Approximate values: calculated results with some random noise added.

In approximate r²SCAN, the ΔE relative to the closest pair (lowest found, q = 0, d = 4.9 Å) associated with the magnesium-oxygen pair (Mg_In–O_P) in ZB InP is about 1.03 eV.
Property: ΔE relative to the closest pair (lowest found, q = -2, d = 4.37 Å); system: the magnesium-magnesium pair (Mg_Al–Mg_Al) in wurtzite AlN (P6_3mc); approximate r²SCAN value: about -0.6 eV.
Note that the approximate r²SCAN ΔE relative to the closest pair (lowest found, q = +1, d = 3.65 Å) for the fluorine-indium pair (F_O–In_Ga) in β-Ga2O3 is about -0.18 eV.
Approximate r²SCAN puts the ΔE relative to the closest pair (lowest found, q = -1, d = 4.54 Å) for the arsenic-beryllium pair (As_N–Be_Ga) in wurtzite GaN (P6_3mc) (remark: As_N–Be_Ga can rearrange into a lower defect) at about 0.23 eV.
For the selenium-vacancy pair (Se_S–V_Mo) in 2H-MoS2, the ΔE relative to the closest pair (lowest found, q = 0, d = 3.98 Å) expected from approximate r²SCAN is about 0.29 eV.
Within the approximate r²SCAN approximation, the ΔE relative to the closest pair (lowest found, q = -3, d = 4.49 Å) for the calcium-nitrogen pair (Ca_Hf–N_O) in baddeleyite-type HfO2 takes the value about -0.40 eV.
The approximate r²SCAN data give the ΔE relative to the closest pair (lowest found, q = 0, d = 4.24 Å) for the fluorine-nitrogen pair (F_O–N_O) in θ-Al2O3 as about 0.54 eV.
With approximate r²SCAN, the ΔE relative to the closest pair (lowest found, q = +3, d = 3.61 Å) for the arsenic-sulfur pair (As_Si–S_C) in 4H-SiC (P6_3mc) is -0.46 eV.
We consider the gallium-gallium pair (Ga_Sn–Ga_Sn) in rutile SnO2, for which the approximate r²SCAN ΔE relative to the closest pair (lowest found, q = -2, d = 4.76 Å) is about -0.19 eV.
Going by approximate r²SCAN, the ΔE relative to the closest pair (lowest found, q = 0, d = 4.23 Å) for the nitrogen-silicon pair (N_O–Si_Al) in theta-Al2O3 (C2/m) should be 0.7 eV.
Using approximate r²SCAN, we find that the ΔE relative to the closest pair (lowest found, q = +1, d = 4.52 Å) for B on Si's site next to Se on Si's site in diamond cubic Si (Fd-3m) is about 0.00 eV.
When the strontium-yttrium pair (Sr_Zr–Y_Zr) in monoclinic ZrO2 (P2_1/c) is treated with approximate r²SCAN, the ΔE relative to the closest pair (lowest found, q = -3, d = 4.56 Å) is -0.03 eV.
